Im-3m K(110) grown on Fm-3m NaBr(100) / ML-r2SCAN+rVV10 (remark: this method failed a lab check) / work of separation 0.14 J m⁻²